Machine-learning estimates, not calculations

Compound  Method  Remark  Result
orthorhombic Ir3Si4(100)/hexagonal Sr(10-10) stack  surrogate r2SCAN+rVV10  -  work of separation per unit area 2.46 J/m^2
rutile RuO2(110)/hexagonal Mg(10-10) stack  surrogate r2SCAN+rVV10  -  work of separation per unit area 3.3 J/m^2
Pm-3m Cu3Au(110) on Fm-3m SrO(100)  surrogate r2SCAN+rVV10  this method failed a lab check: work of separation  work of separation per unit area 1.41 J/m^2
Fd-3m TiW(100) [bcc (100)] on Fd-3m LaNi2(111)  surrogate r2SCAN+rVV10  -  work of separation per unit area 2.97 J/m^2
monoclinic TaSe3(001)/perovskite YScO3(110) stack  surrogate r2SCAN+rVV10  this method failed a lab check: work of separation  work of separation per unit area 0.54 J/m^2
hexagonal Al5C3N(0001)/antifluorite K2Te(110) stack  surrogate r2SCAN+rVV10  -  work of separation per unit area 0.38 J/m^2
chalcopyrite CuInTe2(110)/rhombohedral KSmS2(10-14) stack  surrogate r2SCAN+rVV10  -  work of separation per unit area 0.43 J/m^2
B2 VTc(111)/hexagonal Ru7B3(0001) stack  surrogate r2SCAN+rVV10  -  work of separation per unit area 5.54 J/m^2
fcc Al(100)/β-KBiS2(10-14) stack  surrogate r2SCAN+rVV10  this method failed a lab check: work of separation  work of separation per unit area 0.67 J/m^2
orthorhombic Ru5Si3(100)/rhombohedral NaInSe2(10-14) stack  surrogate r2SCAN+rVV10  this method failed a lab check: work of separation  work of separation per unit area 1.69 J/m^2
α-B6O(10-11)/tetragonal Cu2ZnGeSe4(101) stack  surrogate r2SCAN+rVV10  -  work of separation per unit area 2.05 J/m^2
Fd-3m LaRh2(110) on Fd-3m ZrW2(110)  surrogate r2SCAN+rVV10  -  work of separation per unit area 5.04 J/m^2
P63/mmc Ti3Al(10-10) on Fm-3m ZrC(100)  surrogate r2SCAN+rVV10  -  work of separation per unit area 2.95 J/m^2
rhombohedral SrZrN2(10-14)/tetragonal Y2Ge2O7(001) stack  surrogate r2SCAN+rVV10  -  work of separation per unit area 1.44 J/m^2
cubic AgBr(100)/rhombohedral AgScO2(01-12) stack  surrogate r2SCAN+rVV10  -  work of separation per unit area 0.63 J/m^2
tetragonal Ta4N5(100)/wurtzite CuI(10-10) stack  surrogate r2SCAN+rVV10  this method failed a lab check: work of separation  work of separation per unit area 1.26 J/m^2
cubic RbF(100)/cubic RbCl(110) stack  surrogate r2SCAN+rVV10  -  work of separation per unit area 0.24 J/m^2
cubic Fe4N(100)/cubic GaSb(100) stack  surrogate r2SCAN+rVV10  this method failed a lab check: work of separation  work of separation per unit area 2.71 J/m^2
cubic SrMg(110)/CsCl-type TmTl(110) stack  surrogate r2SCAN+rVV10  -  work of separation per unit area 1.43 J/m^2
cubic Nb3Sn(100)/trigonal Ti2O(0001) stack  surrogate r2SCAN+rVV10  -  work of separation per unit area 3.93 J/m^2
tetragonal Ti5Te4(110)/cubic TiW(100) [bcc (100)] stack  surrogate r2SCAN+rVV10  -  work of separation per unit area 1.9 J/m^2
perovskite LaLuO3(100)/cubic RbF(100) stack  surrogate r2SCAN+rVV10  -  work of separation per unit area 0.65 J/m^2
tetragonal ZrO2(001)/tetragonal K2PtCl4(001) stack  surrogate r2SCAN+rVV10  -  work of separation per unit area 0.23 J/m^2
Ag(001) deposited on rock salt-type NaCl(001)  surrogate r2SCAN+rVV10  this method failed a lab check: a work of adhesion's change between two substrates  interface separation energy 0.39 J/m^2
Cu3Au(111) deposited on anti-CdI2-type Ta2C(0001)  surrogate r2SCAN+rVV10  this method has passed no lab check, and failed one on pairs that react  interface separation energy 4.32 J/m^2
orthorhombic Y3TaO7(100)/cubic CuI(110) stack  surrogate r2SCAN+rVV10  -  work of separation per unit area 0.62 J/m^2
L12 NbIr3(111)/cubic K2Pt(111) stack  surrogate r2SCAN+rVV10  this method failed a lab check: work of separation  work of separation per unit area 1.8 J/m^2
cubic AgBr(100)/tetragonal Ba2CaWO6(110) stack  surrogate r2SCAN+rVV10  -  work of separation per unit area 0.94 J/m^2
Ir(001) deposited on paratellurite-type TeO2(101)  surrogate r2SCAN+rVV10  this method failed a lab check: a work of adhesion's change between two substrates  interface separation energy 1.49 J/m^2
P-6m2 MoP(10-10) on P63/mmc Tc(0001)  surrogate r2SCAN+rVV10  -  work of separation per unit area 4.48 J/m^2
cubic ScF3(110)/cubic TlBr(110) stack  surrogate r2SCAN+rVV10  -  work of separation per unit area 0.75 J/m^2
cubic BP(111)B/rhombohedral RbLaO2(0001) stack  surrogate r2SCAN+rVV10  -  work of separation per unit area 0.63 J/m^2